Surrogate-model predictions

Calculations on the Y–vacancy complex (Y_{Hf}–v_{Hf}) in HfO2 in Pca21 with ML-estimated HSE06 hybrid DFT (remark: shallow levels aren't counted) yield a (3−/5−) level relative to the valence band maximum of 2.18 eV.
With surrogate HSE06 hybrid DFT, we obtain for La on In's site next to Ta on Zn's site in InGaZnO4 in P2/m (an ordered alloy) an E_bind (positive means attraction) for EF at midgap of 0.15 eV.
Calculations on Te migration by the vacancy mechanism in ZrO2 in P21/c (monoclinic, on O's site, paired with a vacancy of O, charge 0) with ML-estimated r2SCAN meta-GGA yield a migration barrier of 3.02 eV.
With ML-estimated HSE06 hybrid DFT, we obtain for Bi on C's site next to a vacancy of C in C in Fd-3m (remark: shallow levels aren't counted) an acceptor ionization energy (0/1−) of 2.5 eV.
With ML-predicted HSE06 hybrid DFT, we obtain for the Be–Cl complex (Be_{B}–Cl_{N}) in h-BN an E_bind (positive means attraction) for Be_{B}¹⁻ + Cl_{N}²⁺ -> (Be_{B}-Cl_{N})¹⁺ of 3.29 eV.
Calculations on the S–Sb complex (S_{N}–Sb_{Al}) in wurtzite AlN with ML-HSE06 hybrid DFT yield an E_bind (positive means attraction) for EF at midgap of -1.18 eV.
Calculations on the B–Ge complex (B_{C}–Ge_{Si}) in 3C-SiC in F-43m with ML-estimated HSE06 hybrid DFT yield an E_bind (positive means attraction) for B_{C}¹⁺ + Ge_{Si}⁰ -> (B_{C}-Ge_{Si})¹⁺ of 0.19 eV.
Calculations on the Ga–Fe complex (Ga_{Mg}–Fe_{i}) in rock-salt MgO with ML-predicted HSE06 hybrid DFT (remark: shallow levels aren't counted) yield a (1+/0) level relative to the valence band maximum of 5.4 eV.
Calculations on the Li–Na complex (Li_{Si}–Na_{i}) in α-quartz SiO2 with estimated HSE06 hybrid DFT (remark: shallow levels aren't counted) yield a (1−/2−) level relative to the valence band maximum of 3.76 eV.
Calculations on the O–Ga complex (O_{N}–Ga_{i}) in wurtzite GaN with ML-predicted HSE06 hybrid DFT (remark: shallow levels aren't counted) yield a (1+/0) level relative to the valence band maximum of 2.78 eV.
With ML-predicted HSE06 hybrid DFT, we obtain for the Al–Cr complex (Al_{Si}–Cr_{i}) in beta-Si3N4 an E_bind (positive means attraction) for Al_{Si}¹⁻ + Cr_{i}¹⁺ -> (Al_{Si}-Cr_{i})⁰ of 0.88 eV.
With ML-predicted HSE06 hybrid DFT, we obtain for Sn on Ga's site next to interstitial O in zinc-blende GaAs in F-43m an E_bind (positive means attraction) for EF at midgap of 0 eV.
With estimated HSE06 hybrid DFT, we obtain for the N–Si complex (N_{O}–Si_{O}) in theta-Al2O3 in C2/m an E_bind (positive means attraction) for N_{O}⁰ + Si_{O}⁰ -> (N_{O}-Si_{O})⁰ of 2.09 eV.
Calculations on the Pt–Si complex (Pt_{Si}–Si_{i}) in diamond cubic Si in Fd-3m with ML-predicted HSE06 hybrid DFT (remark: shallow levels aren't counted) yield an acceptor ionization energy (0/1−) of 0.93 eV.
With estimated HSE06 hybrid DFT, we obtain for the vacancy–Mn complex (v_{O}–Mn_{i}) in bixbyite In2O3 an E_bind (positive means attraction) for v_{O}²⁺ + Mn_{i}⁴⁺ -> (v_{O}-Mn_{i})⁶⁺ of -2.15 eV.
With ML-estimated HSE06 hybrid DFT, we obtain for the As–Te complex (As_{O}–Te_{O}) in rutile GeO2 an E_bind (positive means attraction) for As_{O}³⁺ + Te_{O}²⁺ -> (As_{O}-Te_{O})⁵⁺ of 0.82 eV.